yeah CeGe₃N₃.₇₅As₁.₂₅ has an ML-estimated ion-clamped dielectric constant of 4.17